Machine-learning estimates, not calculations

Formula; Symmetry; System; Theory; Result
zinc-blende ZnSe; -; +2 state of diffusing C interstitials; estimated r2SCAN; migration barrier 0.89 eV
GaP; -; F_P with a neighbouring V_P in the +3 charge state, zinc-blende; surrogate r2SCAN; migration barrier 2.47 eV
hafnon, HfSiO4; -; +3 state of interstitially diffusing Mn; ML-estimated r2SCAN; diffusion barrier 0.63 eV
ZrO2; -; Zn in interstitial configuration in charge state +2, tetragonal; ML-estimated r2SCAN; migration enthalpy 1.73 eV
GaN; P63mc; migration of interstitial Mn, wurtzite, charge 0; ML-estimated r2SCAN; migration enthalpy 0.93 eV
MgO; Fm-3m; Pt interstitial carrying total charge +2, rock-salt; ML-estimated r2SCAN; energy barrier for diffusion (excluding formation) 1.03 eV
Co; P63/mmc; vacancy-mediated Si diffusion, hcp, on Co's site, paired with a vacancy of Co; ML-predicted r2SCAN; diffusion barrier 0.8 eV
SiC; -; N substituting C and migrating via a C vacancy in the +3 charge state, 3C; ML-HSE06; migration barrier 4.57 eV
Si; Fd-3m; Ag_Si with a neighbouring V_Si, q = +1, diamond-cubic; estimated HSE06; migration energy 1.51 eV
InP; F-43m; interstitial Mo diffusion, zinc-blende, charge +1; ML-estimated r2SCAN; migration barrier 1.04 eV
WS2; -; Ga(i) carrying total charge +1, bulk 2H; estimated r2SCAN; migration barrier 1.31 eV
BeO; P63mc; 0 state of the interstitial Ta atom, wurtzite; surrogate r2SCAN; migration barrier 1.8 eV
Y3Al5O12; -; Cl on the O site paired with a O vacancy in charge state +3, garnet; estimated r2SCAN; migration barrier 2.01 eV
ZnO; P63mc; Y_Zn with a neighbouring V_Zn in charge state -1, wurtzite; ML-predicted r2SCAN; migration energy 1.28 eV
Nb; Im-3m; Cr migration by the vacancy mechanism, bcc, on Nb's site, paired with a vacancy of Nb; ML-predicted r2SCAN; activation energy for migration 1.03 eV
GeO2; -; diffusing As interstitials in charge state +5, rutile; ML-estimated HSE06; migration energy 1.33 eV
C; Fd-3m; -2 state of interstitial S atoms, diamond-cubic; surrogate r2SCAN; rate-limiting migration barrier 4.07 eV
LaAlO3; R-3c; mobile interstitial Co in the 0 charge state, rhombohedral; ML-estimated r2SCAN; migration barrier 1.39 eV
rhombohedral LiTaO3; -; -1 state of interstitially diffusing H; ML-predicted r2SCAN; activation energy for migration 0.76 eV
AlN; P63mc; As_N–V_N pair carrying total charge -1, wurtzite; estimated HSE06; energy barrier for diffusion (excluding formation) 5.02 eV
In2O3; Ia-3; mobile interstitial H in the -1 charge state, bixbyite; ML-r2SCAN; migration barrier 1.43 eV
β-Ga2O3; -; +1 state of diffusing P interstitials; ML-predicted r2SCAN; hopping barrier for long-range diffusion 0.93 eV
CdTe; -; P(i) with charge +1, zinc-blende; ML-estimated r2SCAN; migration enthalpy 0.64 eV
Sc2O3; Ia-3; +4 state of Pd in interstitial configuration, bixbyite; estimated HSE06; activation energy for migration 2.19 eV